A fitted model's guesses for real and hypothetical materials (not calculations):

[ML-r²SCAN+rVV10 with HSE06 band edges] R-3 ZnSnF6(01-12) on Fm-3m GeTe(110): valence offset (film less substrate) = -6.29 eV
[ML-r²SCAN+rVV10 with HSE06 band edges] BAs(110) (F-43m)/ZnGa2O4(110) (Fd-3m) heterojunction: valence offset (film less substrate) = 3.40 eV
[ML-r²SCAN+rVV10 with HSE06 band edges] Fdd2 TiP2S6(100) on P4/nmm Bi2OS2(001): valence offset (film less substrate) = -1.29 eV
[ML-r²SCAN+rVV10 with HSE06 band edges] R-3m CuAlO2(01-12) on P63mc AlN(10-10): valence offset (film less substrate) = 0.91 eV
[ML-r²SCAN+rVV10 with HSE06 band edges] Mg2Ge(110) (Fm-3m)/La2O3(0001) (P-3m1) heterojunction: valence offset (film less substrate) = 3.66 eV
[ML-r²SCAN+rVV10 with HSE06 band edges] R-3m Bi2Se3(0001) on I4/m CsAgO(101), fit 3: valence offset (film less substrate) = -0.44 eV
[ML-r²SCAN+rVV10 with HSE06 band edges] Ba2ZrO4(110) (I4/mmm)/MgSb2O6(001) (P42/mnm) heterojunction, lattice match 3: valence offset (film less substrate) = 0.54 eV
[ML-r²SCAN+rVV10 with HSE06 band edges] InGaAs2(112) (P-4m2) [zincblende (110)]/LaScO3(001) (Pnma) heterojunction: valence offset (film less substrate) = 3.01 eV
[ML-r²SCAN+rVV10 with HSE06 band edges] R-3m KSmS2(10-14) on F-43m ZnTe(110) (remark: 4f levels left out): valence offset (film less substrate) = -1.23 eV
[ML-r²SCAN+rVV10 with HSE06 band edges] TeO3(01-12) (R-3c)/La2O3(0001) (P-3m1) heterojunction: valence offset (film less substrate) = -2.12 eV
[ML-r²SCAN+rVV10 with HSE06 band edges] CaMoO4(001) (I41/a)/InN(10-10) (P63mc) heterojunction: valence offset (film less substrate) = -2.63 eV
[ML-r²SCAN+rVV10 with HSE06 band edges] Hf3GeO8(001) (I-42m)/CaGeO3(001) (P212121) heterojunction: valence offset (film less substrate) = 0.22 eV
[ML-r²SCAN+rVV10 with HSE06 band edges] P42/mnm MgF2(100) on F-43m SiC(111)B: valence offset (film less substrate) = -5.62 eV
[ML-r²SCAN+rVV10 with HSE06 band edges] KNdS2(0001) (R-3m)/BaCO3(001) (Pnma) heterojunction (remark: 4f levels left out): valence offset (film less substrate) = 1.86 eV
[ML-r²SCAN+rVV10 with HSE06 band edges] NaCl(100) (Fm-3m)/NaBr(100) (Fm-3m) heterojunction: valence offset (film less substrate) = -0.92 eV
[ML-r²SCAN+rVV10 with HSE06 band edges] B6As(10-11) (R-3m)/CaGeN2(001) (I-42d) heterojunction: valence offset (film less substrate) = 0.26 eV
[ML-r²SCAN+rVV10 with HSE06 band edges] BeF2(10-11) (P3121)/ZnS(110) (F-43m) heterojunction: valence offset (film less substrate) = -5.36 eV
[ML-r²SCAN+rVV10 with HSE06 band edges] P63/mmc CaIn2P2(10-10) on P4mm BaTiO3(110): valence offset (film less substrate) = 3.63 eV
[ML-r²SCAN+rVV10 with HSE06 band edges] GeS(100) (Pnma)/MoSe2(0001) (P63/mmc) heterojunction: valence offset (film less substrate) = 0.21 eV
[ML-r²SCAN+rVV10 with HSE06 band edges] Bi4Si3O12(110) (I-43d)/NdYO3(100) (Pnma) heterojunction (remark: 4f levels left out): valence offset (film less substrate) = -0.15 eV
[ML-r²SCAN+rVV10 with HSE06 band edges] CaPtF6(10-11) (R-3)/Bi2MgO6(100) (P42/mnm) heterojunction: valence offset (film less substrate) = -0.33 eV
[ML-r²SCAN+rVV10 with HSE06 band edges] CsF(100) (Fm-3m)/Ba5Ta4O15(0001) (P-3m1) heterojunction: valence offset (film less substrate) = -1.52 eV
[ML-r²SCAN+rVV10 with HSE06 band edges] P-3m1 Mg3Sb2(0001) on P-4m2 AlInP2(100) [zincblende (110)], fit 2: valence offset (film less substrate) = 0.81 eV
[ML-r²SCAN+rVV10 with HSE06 band edges] Fd-3m ZnAl2O4(111) on R3m MoS2(0001): valence offset (film less substrate) = -0.19 eV
[ML-r²SCAN+rVV10 with HSE06 band edges] Bi2Te3(0001) (R-3m)/BaSe(100) (Fm-3m) heterojunction: valence offset (film less substrate) = -0.16 eV
[ML-r²SCAN+rVV10 with HSE06 band edges] MgO(100) (Fm-3m)/AlGaN2(100) (Pmc21) [wurtzite (11-20)] heterojunction: valence offset (film less substrate) = -1.64 eV
[ML-r²SCAN+rVV10 with HSE06 band edges] AlInP2(112) (P-4m2) [zincblende (110)]/RuAl2(111) (Fddd) heterojunction: valence offset (film less substrate) = -1.36 eV
[ML-r²SCAN+rVV10 with HSE06 band edges] ThO2(110) (Fm-3m)/CuGaSe2(101) (I-42d) heterojunction: valence offset (film less substrate) = -2.23 eV
[ML-r²SCAN+rVV10 with HSE06 band edges] ZnP2(001) (P43212)/ZnS(100) (F-43m) heterojunction, lattice match 2: valence offset (film less substrate) = 0.59 eV
[ML-r²SCAN+rVV10 with HSE06 band edges] Te(10-10) (P3121)/CsS(101) (Immm) heterojunction: valence offset (film less substrate) = 0.26 eV
[ML-r²SCAN+rVV10 with HSE06 band edges] P-6m2 GaSe(0001) on Immm Li2PdO2(011): valence offset (film less substrate) = -0.19 eV
[ML-r²SCAN+rVV10 with HSE06 band edges] GaN(11-20) (P63mc)/SrMoO4(001) (I41/a) heterojunction: valence offset (film less substrate) = 2.13 eV